Output of a DFT surrogate for known or invented materials (not first-principles results):

ordered Ba<sub>0.5</sub>Sr<sub>0.5</sub>Cl<sub>2</sub> (space group Fm-3m, no. 225) / ML-r²SCAN+rVV10 / hole density of states mass: 4.7 m_e
MgZrSnO<sub>4</sub> (space group Pc, no. 7) / ML-r²SCAN+rVV10 / hole density of states mass: 1.96 m_e